Read every value below as a machine-learned estimate of what the stated method would give, not as a calculation or measurement. Some random noise has been added.

For the interfacial segregation energy (energy at the preferred interface site, taking the semiconductor interior as zero) of the Sn-on-Si substitution at the interface of ScGa2 on Si(001) (remark: an idealized interface), surrogate r2SCAN yields about -0.5 eV.
Property: segregation energy per dopant atom; system: the Co_i defect at an interface site in the Re (hcp)/Si(111) stack (remark: an idealized interface); surrogate r2SCAN value: -3.36 eV.
Entry for an interstitial Cu atom at the junction of ScIn3 and Si(001) (remark: an idealized interface): surrogate r2SCAN interfacial segregation energy = -1.57 eV.
The best-site segregation energy (interface minus semiconductor interior) that surrogate r2SCAN assigns to the N-on-Si substitution at the interface between Nb (bcc) and Si(110) (remark: an idealized interface) is about -2.9 eV.
The surrogate r2SCAN functional places the interface segregation energy (referenced to the dopant inside the semiconductor, negative if the best interface site attracts it) for Ge substituting for Si at the junction of LaZn4 and Si(001) (remark: an idealized interface) at about -0.5 eV.
For Ga on a host lattice site in the interfacial region of LaB6/Si(001) (remark: an idealized interface), the energy of segregation (dopant at the optimal interface site minus dopant in the semiconductor) expected from surrogate r2SCAN is about -1.2 eV.
Method: surrogate r2SCAN; property: interface segregation energy (lowest-energy interface site minus semiconductor bulk site); structure: the H_i defect at the Si(111) face beneath a layer of MoAl5 (relaxed from COD 1522874) (remark: an idealized interface); value: about -0.7 eV.
The short answer is that the surrogate r2SCAN segregation energy (energy change on moving the dopant from inside the semiconductor to its most stable interface site) for the Mo interstitial at an interface site in the Gd3Si5 (AlB2 type with ordered vacancies)/SiGe(110) stack (remark: an idealized interface) is about -3.2 eV.
The surrogate r2SCAN result for the dopant segregation energy (best interface site relative to the semiconductor interior, negative if the interface is preferred) of an interstitial Ti atom at the buried interface of Pt-covered Si(110) (remark: an idealized interface) is -2.88 eV.
As for one Cu atom in an interstitial position at the YZn (relaxed from COD 1541248)/Si(110) interface (remark: an idealized interface), the bulk-to-interface transfer energy (dopant energy at the best interface site minus that in the semiconductor) with surrogate r2SCAN comes out at -1.2 eV.
